Rough figures, taken from calculations and perturbed at random

Compound & Space group & Case & Method & Remark & Result \\
\hline
3C-SiC & - & Co_i in the +1 charge state, unpaired electrons: 2 & approximate r2SCAN & - & migration barrier (in all three dimensions) 2.25 eV \\
silicon & - & N_i interstitial & approximate HSE06 & - & transition level above valence band (+1/0) 1.21 eV \\
sapphire (Al2O3) & - & Ge on Al's site next to a vacancy of Al & approximate HSE06 & Ge_Al–v_Al(-4) may not be converged; Ge_Al–v_Al can rearrange into a lower defect; v_Al can rearrange into a lower defect & charge-conserving binding energy for Ge_Al(-1) + v_Al(-3) → Ge_Al–v_Al(-4) -0.33 eV \\
diamond (C) & - & nearest-neighbor pair of a tin atom occupying a carbon site and phosphorus substituting for carbon & approximate HSE06 & - & charge-neutral pair binding energy -1.67 eV \\
rock-salt MgO & - & N on the O sublattice directly beside a vacancy left by a missing O atom & approximate HSE06 & - & binding energy (positive if they attract) (N_O(0) + v_O(+2) → N_O–v_O(+2)) -0.14 eV \\
monoclinic HfO2 & - & nitrogen interstitial beside a niobium atom occupying a hafnium site & approximate HSE06 & Nb_Hf–N_i can rearrange into a lower defect; N_i can rearrange into a lower defect & binding energy (positive if they attract) (Fermi level at the host's own trapped hole's level) 0.16 eV \\
monoclinic Ga2O3 & - & C_O-Ga_i pair & approximate HSE06 & C_O–Ga_i(+7) may not be converged & binding energy (positive if they attract) (C_O(+4) + Ga_i(+3) → C_O–Ga_i(+7)) -2.64 eV \\
BN & P63/mmc & migration of interstitial silver, hexagonal, charge +1 & approximate HSE06 & - & hopping barrier for long-range diffusion (within the (0 0 1) plane) 0.38 eV \\
monoclinic ZrO2 & - & complex of strontium replacing a zirconium atom and a F_i interstitial & approximate HSE06 & Sr_Zr–F_i can rearrange into a lower defect; F_i can rearrange into a lower defect & binding energy of the -3 complex 0.42 eV \\
HfSiO4 & I41/amd & N-on-O substitution paired with one H atom in an interstitial position at nearest-neighbour distance & approximate HSE06 & - & stabilization energy of the pair in N_O(+1) + H_i(+1) → N_O–H_i(+2) 0.92 eV \\
InP & F-43m & vanadium migration by the interstitial mechanism, zinc-blende, charge +3, unpaired electrons: 2 & approximate HSE06 & The program warned of excitonic_instability at the lowest form or on the highest hop, so an electronic state may not be the lowest & migration barrier in all three dimensions 1.13 eV \\
crystalline InGaZnO4, with Ga and Zn ordered in rows & - & single O vacancy adjacent to the Ga vacancy & approximate HSE06 & the host may rearrange around v_Ga–v_O(+2); a lower state of v_Ga–v_O(+2) may be missing & ε(+2/0) referenced to the valence band edge 1.32 eV \\
alpha-quartz SiO2 & - & Ge_Si substitutional defect in the first coordination shell of the Hf_Si substitutional defect & approximate HSE06 & - & transition level above valence band (0/-1) 7.5 eV \\
wurtzite GaN & - & Si on Ga's site next to interstitial F & approximate HSE06 & Si_Ga–F_i(+2) can rearrange into a lower defect & transition level above valence band (+2/0) 0.74 eV \\
SiGe & - & interstitial Co in charge state 0, ordered zinc-blende, unpaired electrons: 1 & approximate r2SCAN & The lowest form's or the saddle's largest moves, in the smaller cell and then in HSE06, add up to over 0.8 Å, so HSE06's value is less sure; In HSE06 the form with 3 unpaired electrons is 0.11 eV lower, and its own barrier is 0.89 eV & migration enthalpy (in all three dimensions) 0.42 eV \\